Machine-learning estimates, not calculations

surrogate r²SCAN+rVV10 gives Ca2Ta2O7 (100) deposited on Na4OI2 (001) a separation work of 0.46 J m⁻².

surrogate r²SCAN+rVV10 predicts that I4/m Ti5Se4(110) on Pm-3m MgPd(100) has a separation work of 1.66 J m⁻².

surrogate r²SCAN+rVV10 gives Ti4O5 (001) deposited on FeP2 (010) (remark: this method failed a lab check: work of separation) a separation work of 2.06 J m⁻².

surrogate r²SCAN+rVV10 gives CoAl (110) deposited on YAlO3 (100) (remark: this method failed a lab check: a work of adhesion's change between two substrates) an ideal work of separation (W_sep) of 1.5 J m⁻².

surrogate r²SCAN+rVV10 predicts that Nb3Sn (111) deposited on PbTi3O7 (101) (remark: this method failed a lab check: work of separation) has a separation work of 1.89 J m⁻².

surrogate r²SCAN+rVV10 gives ErSb (100) deposited on AlB2 (10-12) a separation work of 1.63 J m⁻².

surrogate r²SCAN+rVV10 predicts that Nd (0001) deposited on trigonal SiO2 (10-11) (remark: this method failed a lab check: work of separation) has a separation work of 2.54 J m⁻².

surrogate r²SCAN+rVV10 gives Co2Si (001) deposited on NiSi (001) a separation work of 4.05 J m⁻².

surrogate r²SCAN+rVV10 gives Ge (110) deposited on CaF2 (110) a separation work of 0.57 J m⁻².

surrogate r²SCAN+rVV10 gives ZrRh3 (100) deposited on ZrSe3 (001) (remark: this method failed a lab check: work of separation) a separation work of 2.15 J m⁻².

surrogate r²SCAN+rVV10 predicts that CuGaSe2 (101) deposited on NdSF (001) has a separation work of 0.39 J m⁻².

surrogate r²SCAN+rVV10 predicts that I41/amd TiO2(112) on P-31m CaSb2O6(10-12) has a separation work of 1.31 J m⁻².

surrogate r²SCAN+rVV10 predicts that Pm-3m TbZn(110) on P63/mmc WB2(0001) has a separation work of 3.64 J m⁻².

surrogate r²SCAN+rVV10 gives VB (010) deposited on Pt3Si (11-1) a separation work of 4.45 J m⁻².

surrogate r²SCAN+rVV10 gives LaNi2 (110) deposited on BaF2 (110) (remark: this method failed a lab check: work of separation) a separation work of 0.96 J m⁻².

surrogate r²SCAN+rVV10 gives MnIr (112) deposited on TiC (100) a separation work of 3.03 J m⁻².

surrogate r²SCAN+rVV10 predicts that CrB (111) deposited on SrP (10-10) (remark: this method failed a lab check: work of separation) has a separation work of 2.17 J m⁻².

surrogate r²SCAN+rVV10 predicts that SmRh (110) deposited on Pt2Si (101) has a separation work of 2.96 J m⁻².

surrogate r²SCAN+rVV10 predicts that AgGaS2 (101) deposited on Li2Se (110) has a separation work of 0.85 J m⁻².

surrogate r²SCAN+rVV10 gives PbI2 (0001) [4H polytype] deposited on CdAs2 (110) a separation work of 0.36 J m⁻².

surrogate r²SCAN+rVV10 gives HfS2 (0001) deposited on ε-GaSe (0001) a separation work of 0.29 J m⁻².

surrogate r²SCAN+rVV10 predicts that Im-3m V(110) on Fm-3m Au(100) has a separation work of 4.04 J m⁻².

surrogate r²SCAN+rVV10 predicts that IrGe4 (10-11) deposited on ε-GaSe (0001) (remark: this method failed a lab check: work of separation) has a separation work of 0.26 J m⁻².

surrogate r²SCAN+rVV10 predicts that P4/mbm KAlF4(001) on Fm-3m BaO(100) has a separation work of 0.25 J m⁻².

surrogate r²SCAN+rVV10 gives Sn (100) deposited on Rh2S3 (100) (remark: this method failed a lab check: work of separation) a separation work of 1.32 J m⁻².

surrogate r²SCAN+rVV10 gives Cr (100) deposited on Nb3B4 (001) a separation work of 3.73 J m⁻².

surrogate r²SCAN+rVV10 predicts that Fm-3m TaN(100) on I-4 ZnGa2Se4(001) (remark: this method failed a lab check: work of separation) has a separation work of 1.49 J m⁻².

surrogate r²SCAN+rVV10 gives P-6m2 MoP(0001) on Pm-3m Ca3SnO(110) (remark: this method failed a lab check: work of separation) a separation work of 1.73 J m⁻².

surrogate r²SCAN+rVV10 predicts that Zn (0001) deposited on TiW (110) [bcc (110)] has a separation work of 3.02 J m⁻².

surrogate r²SCAN+rVV10 gives Ni2B (101) deposited on NbSi2 (10-10) a separation work of 4.7 J m⁻².

surrogate r²SCAN+rVV10 gives YAg (110) deposited on Lu2Ti2O7 (110) (remark: this method failed a lab check: work of separation) a separation work of 1.85 J m⁻².

surrogate r²SCAN+rVV10 gives Ir3Si (001) deposited on ZrC (100) a separation work of 3.69 J m⁻².